# Learned estimates of DFT results for real and hypothetical materials (not calculations)

Q: What does ML-DFT-r2SCAN give for B dissolved in Ni at 450 K?
A: The grain boundary segregation free energy is -1.6 eV.

Q: What does ML-r²SCAN+rVV10 with HSE06 band edges give for cubic KMgF₃(100) deposited on tetragonal Sr₄P₂O(001)?
A: The valence band offset ΔEv (positive if lower in Sr₄P₂O) is -6.2 eV.

Q: What does ML-r²SCAN+rVV10 give for W-Sr-O-N glass (cation ratio W:Sr = 68:32, N/(N+O) = 0.29) (remark: a learned potential made the glass)?
A: The modulus of elasticity is 58 GPa.

Q: What does ML-r²SCAN+U give for monoclinic MnInF₇ (space group P2₁) (remark: without LO-TO splitting)?
A: The highest phonon wavenumber at q = 0 (without LO–TO splitting) is 711 cm^-1.

Q: What does ML-DFT-r2SCAN give for Rb3DyV2O8 (space group P-1)?
A: The CBM effective mass is 4 mₑ.

Q: What does ML-DFT-r2SCAN give for Rh in dilute solid solution in cubic Cu (space group Fm3̄m)?
A: The E_sol relative to the pure solute element is 0.0 eV.

Q: What does ML-DFT-r2SCAN give for Zr-Si-O-N glass (cation ratio Zr:Si = 68:32, N/(N+O) = 0.14) (remark: a learned potential made the glass)?
A: The εs is 17.

Task: estimate the ML-r²SCAN+rVV10 result for the WSSe monolayer (Se side down)/HfTe₂ interface.
Answer: work of separation without relaxation 0.3 J/m2